A fitted model's guesses for materials that may not exist.

[ML-r2SCAN with HSE06 band edges] GdSi2 on AlGaN2 (000-1) (remark: this method failed a lab check; 4f levels left out): electron barrier height = 1.84 eV
[ML-r2SCAN with HSE06 band edges] ScZn on ZnO (10-10) (remark: this method failed a lab check): electron barrier height = -0.29 eV
[ML-r2SCAN with HSE06 band edges] PdGa5 on InAlAs2 (001) (remark: this method failed a lab check): electron barrier height = 0.61 eV
[ML-r2SCAN with HSE06 band edges] IrTe2 on AlN (000-1) (remark: this method failed a lab check): electron barrier height = 3.64 eV
[ML-r2SCAN with HSE06 band edges] Ti2Ga3 on GaAs (001) (remark: this method failed a lab check): electron barrier height = 0.55 eV
[ML-r2SCAN with HSE06 band edges] Zr5Ge3 on AlGaN2(000-1) (remark: this method failed a lab check): electron barrier height = 1.91 eV
[ML-r2SCAN with HSE06 band edges] W5Si3 on 3C-SiC(001) (remark: this method failed a lab check): electron barrier height = 0.49 eV
[ML-r2SCAN with HSE06 band edges] Lu5Si3 on Si (001), with interfacial Cl (remark: this method failed a lab check): electron barrier height = 0.19 eV
[ML-r2SCAN with HSE06 band edges] LaZn4 on Cd2SeTe (001) (remark: this method failed a lab check): electron barrier height = -0.27 eV
[ML-r2SCAN with HSE06 band edges] VPd2 on diamond (111) (remark: this method failed a lab check): electron barrier height = 3.95 eV
[ML-r2SCAN with HSE06 band edges] Fe2As on Ge (001) (remark: this method failed a lab check): electron barrier height = 0.54 eV
[ML-r2SCAN with HSE06 band edges] Hf5Sn3 on diamond (001) (remark: this method failed a lab check): electron barrier height = 3.90 eV